Estimated by a model fitted to DFT

When a Fe_Al-Mn_Al pair in w-AlN is calculated with ML-HSE06, the binding energy (positive if they attract) (Fermi level at the conduction band's bottom) is -0.37 eV.

When a C_O-Fe_Mg pair in cubic MgO (Fm3̄m) is calculated with ML-HSE06, the binding energy (positive if they attract) (Fermi level at mid-gap) is 1.81 eV.

When a Mg_Ga-Cuᵢ pair in β-Ga₂O₃ is calculated with surrogate HSE06, the binding energy (positive if they attract) (Mg_Ga(-1) + Cu_i(+1) → Mg_Ga–Cu_i(0)) is 0.67 eV.

When a Pt_Si-Sb_C pair in β-CSi is calculated with estimated HSE06, the binding energy (positive if they attract) (Pt_Si(-2) + Sb_C(+1) → Pt_Si–Sb_C(-1)) is 1.47 eV.

When Al on Ga's site next to W on Ga's site in wurtzite GaN (P63mc) is calculated with ML-predicted HSE06, the binding energy (positive if they attract) (between neutral defects) is -0.01 eV.

When a Clᵢ-Fᵢ pair in ZB AsGa is calculated with surrogate HSE06, the binding energy (positive if they attract) (Cl_i(-1) + F_i(-1) → Cl_i–F_i(-2)) is 0.13 eV.

We ran ML-estimated HSE06 on a C_Zr-F_O pair in monoclinic ordered Hf₀.₅Zr₀.₅O₂ (Pc) (an ordered alloy) and found that its binding energy (positive if they attract) (between neutral defects) is 1.58 eV.

We ran ML-HSE06 on a F_S-Cuᵢ pair in 2H-MoS₂ (P6₃/mmc) and found that its binding energy (positive if they attract) (Fermi level at mid-gap) is 0.42 eV.

We ran ML-predicted HSE06 on a Cd_La-Va_O pair in rhombohedral AlLaO₃ (R3̄c) and found that its binding energy (positive if they attract) (Cd_La(0) + v_O(+2) → Cd_La–v_O(+2)) is 0.51 eV.

When a C_Zr-Hf_Zr pair in monoclinic O₂Zr (P2₁/c) is calculated with ML-HSE06, the binding energy (positive if they attract) (Fermi level at the host's own trapped hole's level) is 0.05 eV.

When a Va_Ti-Kᵢ pair in anatase O₂Ti is calculated with ML-estimated HSE06, the binding energy (positive if they attract) (Fermi level at the host's own trapped hole's level) is 0.78 eV.

When an Ag_Ge-Al_Ge pair in Ge-I is calculated with estimated HSE06, the binding energy (positive if they attract) (Ag_Ge(0) + Al_Ge(-1) → Ag_Ge–Al_Ge(-1)) is 0.46 eV.

We ran ML-HSE06 on a Li_B-Ti_B pair in c-BN and found that its binding energy (positive if they attract) (between neutral defects) is 4.28 eV.

When an Al_Si-Ga_N pair in β-N₄Si₃ (P6₃/m) is calculated with ML-HSE06, the binding energy (positive if they attract) (Fermi level at the valence band's top) is 2.88 eV.

When the complex formed by a La substitutional on Hf and vanadium at an interstitial site in monoclinic HfO₂ is calculated with estimated HSE06, the binding energy (positive if they attract) (between neutral defects) is 3.84 eV.

When a C_O-Cl_O pair in A-La₂O₃ is calculated with ML-estimated HSE06, the binding energy (positive if they attract) (C_O(+4) + Cl_O(+1) → C_O–Cl_O(+5)) is -0.08 eV.

When a N_C-Ru_C pair in cubic diamond (C) is calculated with estimated HSE06, the binding energy (positive if they attract) (N_C(+1) + Ru_C(+2) → N_C–Ru_C(+3)) is -0.95 eV.

We ran ML-HSE06 on a Ge_Al-Alᵢ pair in alpha-Al₂O₃ (R3̄c) and found that its binding energy (positive if they attract) (Fermi level at the valence band's top) is -1.34 eV.

When a S_O-Si_Ga pair in monoclinic GaInO₄Zn (P2/m) (an ordered alloy) is calculated with ML-HSE06, the binding energy (positive if they attract) (S_O(0) + Si_Ga(+1) → S_O–Si_Ga(+1)) is -0.19 eV.

When a Liᵢ-Naᵢ pair in Si-I is calculated with ML-HSE06, the binding energy (positive if they attract) (between neutral defects) is 0 eV.

When S on O's site next to Zn on In's site in bixbyite In2O3 (Ia-3) is calculated with ML-estimated HSE06, the binding energy (positive if they attract) (between neutral defects) is 1.49 eV.

When a Va_Sn-Cuᵢ pair in tetragonal OSn is calculated with ML-predicted HSE06, the binding energy (positive if they attract) (Fermi level at the conduction band's bottom) is 1.61 eV.

When a C_S-Se_S pair in 2H-S₂W is calculated with ML-estimated HSE06, the binding energy (positive if they attract) (C_S(0) + Se_S(0) → C_S–Se_S(0)) is 0.07 eV.

We ran ML-estimated HSE06 on a Mn_Hf-P_O pair in tetragonal HfO₄Si (I4₁/amd) and found that its binding energy (positive if they attract) (Mn_Hf(0) + P_O(+2) → Mn_Hf–P_O(+2)) is 2.92 eV.